Machine-learning estimates, not calculations

Within ML-estimated r2SCAN+rVV10, a trigonal InSiTe₃ (0001)/antifluorite K₂S (111) junction is found to have an interfacial work of separation of 0.28 J/m².
a rhombohedral Ni₃C (10-14)/face-centered cubic Rh (111) junction was studied in ML-estimated r2SCAN+rVV10, where its interfacial work of separation equals 4.18 J/m².
Within ML-estimated r2SCAN+rVV10, molybdenum disilicide-structured WSi₂ (110) with a Ta (110) overlayer (remark: this method has passed no lab check, and failed one on pairs that react) is found to have an interfacial work of separation of 4.96 J/m².
Within ML-estimated r2SCAN+rVV10, Pm-3m RuAl(100) on Pm-3m ZrRu(100) is found to have an interfacial work of separation of 5.51 J/m².
P63/mmc Re(0001) on P4/mbm Hf3Si2(100) was studied in ML-estimated r2SCAN+rVV10, where its interfacial work of separation equals 4.16 J/m².
P6/mmm HfB2(11-20) on P-3m1 BaMg2P2(10-11) was studied in ML-estimated r2SCAN+rVV10 (remark: this method failed a lab check: work of separation), where its interfacial work of separation equals 1.52 J/m².
Within ML-estimated r2SCAN+rVV10, a MgCu2-type YPt₂ (110)/tetragonal TiAl (110) junction is found to have an interfacial work of separation of 3.61 J/m².
a B1 HoAs (100)/hexagonal Hf₃Al₃C₅ (0001) junction was studied in ML-estimated r2SCAN+rVV10, where its interfacial work of separation equals 1.81 J/m².